{"formula": "In3Fe2SnC2", "sg": "P31m", "xc": "ML-PBEsol + SOC", "intrinsic resistivity at 300 K [μΩ·cm]": 24.1}
{"formula": "PbGaTeO6", "sg": "P-31c", "xc": "ML-DFT-PBEsol", "intrinsic resistivity at 300 K [μΩ·cm]": 31.9}
{"formula": "Ni6FeTi2Ta6", "sg": "R-3", "xc": "ML-DFT-PBEsol", "intrinsic resistivity at 300 K [μΩ·cm]": 124}
{"formula": "Sc8Fe9Si4Os3", "sg": "P63/mmc", "xc": "ML-DFT-r2SCAN", "intrinsic resistivity at 300 K [μΩ·cm]": 134}
{"formula": "LiTi3AlC4", "sg": "R3m", "xc": "ML-DFT-r2SCAN", "intrinsic resistivity at 300 K [μΩ·cm]": 45.3}
{"formula": "YMg2Si2Ni6", "sg": "R-3m", "xc": "ML-DFT-r2SCAN", "intrinsic resistivity at 300 K [μΩ·cm]": 15.3}
{"formula": "Sc3Se4", "sg": "C2/m", "xc": "ML-DFT-r2SCAN", "intrinsic resistivity at 300 K [μΩ·cm]": 39.1}
{"formula": "W6Hg2Ni7UY", "sg": "Fm-3m", "xc": "ML-DFT-r2SCAN", "intrinsic resistivity at 300 K [μΩ·cm]": 84}
{"formula": "Pd3Cu4", "sg": "R32", "xc": "ML-DFT-PBEsol", "intrinsic resistivity at 300 K [μΩ·cm]": 3.66}
{"formula": "AlPtTa6", "sg": "Pm-3", "xc": "ML-DFT-r2SCAN", "intrinsic resistivity at 300 K [μΩ·cm]": 98}
{"formula": "Mo2Sn2Zr37C34", "sg": "R3m", "xc": "ML-DFT-r2SCAN", "intrinsic resistivity at 300 K [μΩ·cm]": 59}
{"formula": "In4Ge3Te", "sg": "I-42m", "xc": "ML-DFT-r2SCAN", "intrinsic resistivity at 300 K [μΩ·cm]": 52}
{"formula": "Ag3Li", "sg": "I4/mmm", "xc": "ML-DFT-r2SCAN", "intrinsic resistivity at 300 K [μΩ·cm]": 3.63}
{"formula": "Ga8Ti12Se15O10", "sg": "I4/m", "xc": "ML-DFT-PBEsol", "intrinsic resistivity at 300 K [μΩ·cm]": 111}
{"formula": "Sn4Cu2La3", "sg": "C2/m", "xc": "ML-PBEsol + SOC", "intrinsic resistivity at 300 K [μΩ·cm]": 66}
{"formula": "MoN", "sg": "P63/mmc", "xc": "ML-DFT-r2SCAN", "intrinsic resistivity at 300 K [μΩ·cm]": 18.6}
{"formula": "W2Zr3N3", "sg": "P-1", "xc": "ML-DFT-r2SCAN", "intrinsic resistivity at 300 K [μΩ·cm]": 37.8}
{"formula": "La5NiPb3", "sg": "P63/mcm", "xc": "ML-DFT-r2SCAN", "intrinsic resistivity at 300 K [μΩ·cm]": 218}
{"formula": "LaF9Zn4", "sg": "I4/mcm", "xc": "ML-DFT-r2SCAN", "intrinsic resistivity at 300 K [μΩ·cm]": 50}
{"formula": "Pt4Pd4LaCa", "sg": "P42/mnm", "xc": "ML-DFT-r2SCAN", "intrinsic resistivity at 300 K [μΩ·cm]": 28.0}
{"formula": "Hg2K", "sg": "Imma", "xc": "ML-DFT-PBEsol", "intrinsic resistivity at 300 K [μΩ·cm]": 45.8}
{"formula": "GaCu5AsPt6", "sg": "R-3m", "xc": "ML-DFT-r2SCAN", "intrinsic resistivity at 300 K [μΩ·cm]": 8.7}
{"formula": "Ag3SiO4", "sg": "R3c", "xc": "ML-DFT-r2SCAN", "intrinsic resistivity at 300 K [μΩ·cm]": 134}
{"formula": "Co3BeSi4", "sg": "C2/m", "xc": "ML-DFT-r2SCAN", "intrinsic resistivity at 300 K [μΩ·cm]": 17.1}
{"formula": "YSc2Ti2VB12", "sg": "I4mm", "xc": "ML-DFT-PBEsol", "intrinsic resistivity at 300 K [μΩ·cm]": 11.3}
{"formula": "Er3FeSi3", "sg": "C2/m", "xc": "ML-DFT-PBEsol", "intrinsic resistivity at 300 K [μΩ·cm]": 121}
{"formula": "Ti7YN8", "sg": "Fm-3m", "xc": "ML-DFT-r2SCAN", "intrinsic resistivity at 300 K [μΩ·cm]": 29.5}
{"formula": "Au8Ti", "sg": "I4/mmm", "xc": "ML-PBEsol + SOC", "intrinsic resistivity at 300 K [μΩ·cm]": 26.6}
{"formula": "Pb12Sn6Tl12Li", "sg": "I4/mmm", "xc": "ML-DFT-r2SCAN", "intrinsic resistivity at 300 K [μΩ·cm]": 96}
{"formula": "GdTaAl9Cr4Cu4", "sg": "Cm", "xc": "ML-PBEsol + SOC", "intrinsic resistivity at 300 K [μΩ·cm]": 79}
{"formula": "Au2K", "sg": "Fd-3m", "xc": "ML-DFT-r2SCAN", "intrinsic resistivity at 300 K [μΩ·cm]": 19.0}
{"formula": "Fe2CuSr3O9", "sg": "P-3m1", "xc": "ML-DFT-PBEsol", "intrinsic resistivity at 300 K [μΩ·cm]": 60}